Surrogate-model predictions

formula, symmetry, system, functional, remark, result
wurtzite gallium nitride, -, Ni–Ti defect pair (Ni_i–Ti_Ga), ML-hybrid DFT (HSE06), shallow levels aren't counted, donor ionization energy (0/+1) 0.54 eV
θ-aluminum oxide, "C2/m, monoclinic", Ni–N defect pair (Ni_i–N_O), surrogate hybrid DFT (HSE06), shallow levels aren't counted, E_CBM - E(+2/+3) 6.37 eV
2H-MoS2, P63/mmc, In on Mo's site next to La on Mo's site, ML-hybrid DFT (HSE06), shallow levels aren't counted, E_CBM - E(-3/-2) 0.24 eV
HfZrO4, Pc, "B on Zr's site next to interstitial H, an ordered alloy", surrogate hybrid DFT (HSE06), shallow levels aren't counted, donor ionization energy (0/+1) 4.79 eV
bixbyite indium(III) oxide, -, Cd–Be defect pair (CdIn–BeIn), estimated hybrid DFT (HSE06), shallow levels aren't counted, E_CBM - E(-1/0) 1.11 eV
zircon (ZrSiO4), -, Sn–Be defect pair (SnSi–BeSi), ML-estimated hybrid DFT (HSE06), shallow levels aren't counted, E_CBM - E(+1/+2) 6.41 eV
zinc-blende gallium arsenide, "F-43m, cubic", Fe–Sc defect pair (Fe_i–Sc_Ga), surrogate hybrid DFT (HSE06), shallow levels aren't counted, donor ionization energy (0/+1) 0.6 eV
anatase titanium dioxide, "I41/amd, tetragonal", Be–vacancy defect pair (Be_i–V_O), ML-hybrid DFT (HSE06), shallow levels aren't counted, E_CBM - E(+2/+4) 0.08 eV
diamond cubic silicon, -, Pt–Au defect pair (PtSi–AuSi), surrogate hybrid DFT (HSE06), shallow levels aren't counted, E_CBM - E(-1/0) 0.57 eV
monoclinic HfO2, P21/c, P on O's site next to W on Hf's site, surrogate hybrid DFT (HSE06), shallow levels aren't counted, E_CBM - E(-2/-1) 0.66 eV
zinc-blende aluminum arsenide, "F-43m, cubic", Te–Sn defect pair (TeAs–SnAl), ML-predicted hybrid DFT (HSE06), shallow levels aren't counted, E_CBM - E(0/+2) 0.27 eV
4H-silicon carbide, -, Sn–S defect pair (SnSi–SC), estimated hybrid DFT (HSE06), shallow levels aren't counted, E_CBM - E(+1/+2) 0.65 eV
hafnon (hafnium silicate), -, Zn–Si defect pair (ZnSi–SiHf), ML-predicted hybrid DFT (HSE06), shallow levels aren't counted, donor ionization energy (0/+1) 6.6 eV
rock-salt magnesium oxide, -, Mn–P defect pair (Mn_i–P_O), estimated hybrid DFT (HSE06), shallow levels aren't counted, E_CBM - E(+6/+7) 6.44 eV
monoclinic zirconium dioxide, -, Sn–Ge defect pair (SnZr–GeZr), estimated hybrid DFT (HSE06), shallow levels aren't counted, E_CBM - E(-2/0) 1.48 eV
zinc-blende SiGe, -, "Sb–Na defect pair (SbGe–NaGe), alloy with ordered site occupancy", estimated hybrid DFT (HSE06), shallow levels aren't counted, E_CBM - E(-1/0) 0.57 eV
β-Si3N4, P63/m, Ge on Si's site next to interstitial Mn, ML-predicted hybrid DFT (HSE06), shallow levels aren't counted, donor ionization energy (0/+1) 2.75 eV
rhombohedral perovskite LAO, -, vacancy–Zr defect pair (VAl–ZrLa), ML-estimated hybrid DFT (HSE06), shallow levels aren't counted, E_CBM - E(-2/+1) 4.34 eV
zinc-blende gallium phosphide, "F-43m, cubic", Cl–Si defect pair (Cl_i–Si_Ga), ML-estimated hybrid DFT (HSE06), shallow levels aren't counted, donor ionization energy (0/+1) 1.52 eV